# Predictions of a model fitted to DFT for materials that may not exist (not simulated directly)

formula, symmetry, method, atomisation energy per atom including spin-orbit effects [eV atom⁻¹]
Hf4AuGeC2, "P-6m2, no. 187", ML-r2SCAN, 6.72
ZnCdAu4F16, "I422, no. 97", ML-r2SCAN, 3.01
Sc2HfZr, R3m, ML-r2SCAN, 4.86
AgIr3, "Cmmm, no. 65", ML-r2SCAN, 5.43
Rb2NaGaSb2, Ibam, ML-r2SCAN+rVV10, 2.43
ScSb2S4Br, "C2/m, no. 12", ML-r2SCAN+rVV10, 3.89
Ca3ScSe4, "P4/mmm, no. 123", ML-r2SCAN, 4.64
Hf12In3Bi, Pmmm, ML-r2SCAN, 5.21
La6Ir2O, "P21/c, no. 14", ML-r2SCAN, 5.43
LaNi2Al, "R-3m, no. 166", ML-r2SCAN, 4.61
Ca2Ti3Pt2Ga, "Cm, no. 8", ML-r2SCAN, 4.58
Hf3GeN2, P63/mmc, ML-r2SCAN, 6.68
IrAgGe4, "I41/amd, no. 141", ML-r2SCAN, 4.05
HfZrAg, "P4/nmm, no. 129", ML-r2SCAN, 4.98
Cu2ZnPbSe4, P-42m, ML-r2SCAN, 2.99
Cu2HfSe2O, "C2/m, no. 12", ML-r2SCAN, 4.87